At the ML-DFT (r2SCAN) level, Au$_{3}$Pt$_{8}$Ge (space group R3m) shows an ε″ (interband, 1.25 eV) of 38.5. At the ML-DFT (r2SCAN) level, a neutral Pd vacancy in PdZn2 (space group Fm-3m) (Pd-rich) shows an unrelaxed defect formation energy of 1.96 eV. At the ML-DFT (r2SCAN) level, SrSiZn2Ge (space group Imm2) shows a spectral extent of optical hyperbolicity of 0.187 eV. At the ML-DFT (r2SCAN) level, Ba$_{2}$MoO$_{3}$F$_{4}$ (space group Cc) (300 K) shows a percent of heat-carrying phonon scattering due to four-phonon processes of 11.9. At the ML-r2SCAN with HSE06 band edges level, F incorporated on the Se sublattice (F$_{Se}$) in CuGaSeS (space group I2$_{1}$2$_{1}$2$_{1}$) (growth conditions giving the lowest defect formation energy) (remark: further charges may be stable) shows a formation energy in the -1 charge state with the Fermi level at the valence band maximum of 2.99 eV. At the ML-r2SCAN with spin–orbit coupling level, C$_{17}$H$_{18}$Br$_{2}$N$_{2}$O (space group C2/c) shows a valence-band spin splitting of 0.00 meV. According to ML-DFT (r2SCAN), ZrMn$_{4}$P$_{2}$ (space group P4$_{2}$/mnm) (remark: probably metallic, and in good metals electrons carry most of the heat) has a minimum lattice thermal conductivity κ$_{min}$ of 1.29 W/m·K. According to ML-r2SCAN+rVV10, Y$_{2}$TaTe$_{5}$ (space group Pnma) has a √⟨v_F²⟩ of 3.00 ×10⁵ m/s. According to ML-HSE06+D3, Al2P2SeS7 (space group P-4) has an average volume per atom of 22.9 A^3/atom. According to ML-r2SCAN+rVV10, NbZnIn$_{3}$ (space group Imma) has a cohesive energy E$_{c}$ of 3.32 eV per atom. At the ML-DFT (r2SCAN) level, In3Ga4Sn4 (space group Amm2) shows an ε″ (interband, 3 eV) of 7.35. According to ML-r2SCAN+rVV10, C$_{14}$H$_{14}$Br$_{2}$HgN$_{2}$O (space group P$\bar{1}$) has a density of states effective mass for electrons of 5.4 m0.